Properties predicted by machine learning for materials that may not exist (not simulated directly):

Calculations on IrRuO₅ (P4/nmm, #129) with ML-r²SCAN yield a net spin moment of 0.001 μ_B/atom.